{"formula": "PbZr0.25Ge0.75O3/LaScO3 heterostructure on Ba0.5Pb0.5Zr0.5Sn0.5O3(001)", "xc": "an ML model of a dielectric-dependent hybrid+SOC", "remark": "this method failed a lab check", "VBO (PbZr0.25Ge0.75O3 relative to LaScO3) [eV]": 0.7}
{"formula": "Al6Fe10Rh5", "sg": "P-1", "xc": "ML-DFT-PBEsol", "estimated VBM–CBM gap [eV]": 0.0}